Learned estimates of DFT results for known or invented materials (not simulated directly).

formula; space group; case; functional; remark; result
ScMnLi; Imma; neutral Mn vacancy, Mn-rich; ML-r2SCAN; -; formation energy E_f 1.22 eV
GaN with an a-Tb0.6Sm0.4O1.5 overlayer; -; -; ML-r2SCAN with hybrid band edges; "a learned potential made the glass; this method failed a lab check; 4f levels left out"; CBM of the insulator relative to the semiconductor 1.24 eV
LaGe on 6H-SiC(0001); -; -; ML-r2SCAN; -; γ_int 1.78 J/m^2
SrCaCo2Ge2; C2/m; -; ML-r2SCAN+rVV10; -; compression modulus 54 GPa
LaAgBi2 (103) surface; P4/nmm; -; ML-r2SCAN+rVV10; -; vacuum work function 3.93 eV
Ag2CeSe3; R-3m; -; ML-HSE06; -; estimated energy band gap 1.16 eV
GaS(0001) grown on monoclinic Ga2O3(100); -; -; ML-r2SCAN+rVV10; this method failed a lab check; work of separation 0.34 J/m^2
In0.5625Ga0.4375As0.875P0.125/Hg0.25Zn0.125Mg0.625Se on GaSb(001); -; -; ML-HSE06 + SOC; this method failed a lab check; CBM of the second layer relative to the first layer 0.51 eV
IrO2(110) contact to 1L WSe2; -; -; ML-r2SCAN+rVV10 with HSE06 band edges; this method failed a lab check; n-SBH 1.75 eV
K2TlVO4; Pmmn; K vacancy diffusion, ion charge: 1, path: the easiest; ML-HSE06 on a learned potential's paths; -; migration barrier E_m 0.52 eV
Mg20CdSe20S; P1; -; ML-HSEsol; -; estimated energy band gap 3.44 eV
Lu6Hf3CrP6O36; R3; -; ML-r2SCAN; -; m_h* 10.2 mₑ
Rh2NbSn; I4/mmm; -; ML-r2SCAN; -; ħω_p 3.49 eV
amorphous Ge20In65Se15; -; -; ML-r2SCAN+rVV10; a learned potential made the glass; modulus of elasticity 42.6 GPa
a-Si–La–Ti–O (24 at.% Si, 5.8 at.% La, 4.5 at.% Ti and 65.7 at.% O); -; -; an ML model of a learned potential; -; ρ 3.04 g/cc
CaSn4Se5; Cmmm; -; ML-r2SCAN+rVV10; -; E_f -0.80 eV per atom
Li2Cu2Zn3Ge; R-3m; -; ML-HSE06; -; estimated energy band gap 0.00 eV
KGe; P-43n; Sb on Ge's site; ML-r2SCAN with HSE06 band edges; further charges may be stable; transition level ε(+/0) measured from the VBM 1.08 eV
BaMgGa; P-62m; Ga and Mg on each other's sites, charge: 0; ML-r2SCAN; -; energy cost of swapping two nearby atoms 0.53 eV
tetragonal GeO2(110) grown on MgO(100); -; -; ML-r2SCAN+rVV10; this method failed a lab check; work of separation 0.73 J/m^2
a-Al–Hf–Si–O (23 at.% Al, 8.6 at.% Hf, 5.6 at.% Si and 62.8 at.% O); -; -; ML-r2SCAN+rVV10; a learned potential made the glass; energy of formation ΔE_f -3.30 eV per atom
ZrSiSe contact to 1L PbI2; -; -; ML-r2SCAN+rVV10 with HSE06 band edges; this method failed a lab check; n-SBH 0.70 eV
PtGe on ZnTe(001); -; -; ML-r2SCAN; -; γ_int 0.88 J/m^2
a-Mg–Si–Y–O (24.4 at.% Mg, 10.3 at.% Si, 8.1 at.% Y and 57.2 at.% O); -; -; ML-r2SCAN; a learned potential made the glass; per-atom formation energy -3.10 eV per atom